Compound	Space group	System	Method	Ionization energy [eV]
ordered Ga$_{0.2}$Al$_{0.8}$Sb(001)	Imm2	from the bulk band edges	ML-hybrid DFT (HSE06)	5.1
Sr$_{2}$ScVO$_{6}$(010)	P2$_{1}$/c	from the bulk band edges	ML-hybrid DFT (HSE06)	7.3
MgIn2SnAs4	I-42m	(001) surface, from the bulk band edges	ML-hybrid DFT (HSE06)	5.1
CaMgSbF(100)	P4/nmm	from the bulk band edges	ML-hybrid DFT (HSE06)	4.0